Estimated by a model fitted to DFT

cubic CuS<sub>2</sub>(100)/cubic Y<sub>2</sub>C<sub>3</sub>(100) interface by surrogate r2SCAN+rVV10 => work of separation W<sub>sep</sub> 2.96 J/m²
cubic ScPt(110)/trigonal CaZn<sub>2</sub>P<sub>2</sub>(10-11) interface by surrogate r2SCAN+rVV10 (remark: this method failed a lab check: work of separation) => work of separation W<sub>sep</sub> 1.41 J/m²
tetragonal Gd<sub>2</sub>BiO<sub>2</sub>(001)/tetragonal Pd<sub>4</sub>Se(001) interface by surrogate r2SCAN+rVV10 => work of separation W<sub>sep</sub> 3.7 J/m²
hexagonal Cd(10-11)/hexagonal Ti<sub>3</sub>Al(10-10) interface by surrogate r2SCAN+rVV10 => work of separation W<sub>sep</sub> 2.67 J/m²
rhombohedral Bi(01-15)/orthorhombic YCuS<sub>2</sub>(001) interface by surrogate r2SCAN+rVV10 (remark: this method failed a lab check: work of separation) => work of separation W<sub>sep</sub> 0.37 J/m²
Pnma ZrPtGe(100) on I4/m Hf5Te4(110) by surrogate r2SCAN+rVV10 => work of separation W<sub>sep</sub> 2.07 J/m²
monoclinic HfZrO<sub>4</sub>(10-2) [ferroelectric hafnia (210)]/rhombohedral CaPtF<sub>6</sub>(01-12) interface by surrogate r2SCAN+rVV10 => work of separation W<sub>sep</sub> 1.01 J/m²
tetragonal MoSi<sub>2</sub>(101)/cubic LiTl(100) interface by surrogate r2SCAN+rVV10 => work of separation W<sub>sep</sub> 1.9 J/m²
cubic Co(100)/orthorhombic IrSi(011) interface by surrogate r2SCAN+rVV10 => work of separation W<sub>sep</sub> 3.44 J/m²
monoclinic Ta<sub>2</sub>Te<sub>3</sub>(20-1)/rhombohedral CdCN<sub>2</sub>(01-12) interface by surrogate r2SCAN+rVV10 (remark: this method failed a lab check: work of separation) => work of separation W<sub>sep</sub> 0.37 J/m²
cubic Yb(100)/cubic ZnGa<sub>2</sub>O<sub>4</sub>(100) interface by surrogate r2SCAN+rVV10 (remark: this method failed a lab check: work of separation) => work of separation W<sub>sep</sub> 3.01 J/m²
orthorhombic Y<sub>3</sub>Ge<sub>5</sub>(010)/hexagonal Os(10-11) interface by surrogate r2SCAN+rVV10 => work of separation W<sub>sep</sub> 3.78 J/m²
F-43m CdS(110) on I4/mmm KrF2(112) by surrogate r2SCAN+rVV10 => work of separation W<sub>sep</sub> 0.47 J/m²
hexagonal Si<sub>3</sub>N<sub>4</sub>(10-10)/hexagonal AgCoO<sub>2</sub>(0001) interface by surrogate r2SCAN+rVV10 => work of separation W<sub>sep</sub> 1.76 J/m²
tetragonal BaAl<sub>2</sub>Te<sub>4</sub>(100)/cubic FeSi(100) interface by surrogate r2SCAN+rVV10 => work of separation W<sub>sep</sub> 0.75 J/m²
orthorhombic WP<sub>2</sub>(010)/hexagonal Ti(0001) interface by surrogate r2SCAN+rVV10 => work of separation W<sub>sep</sub> 4.5 J/m²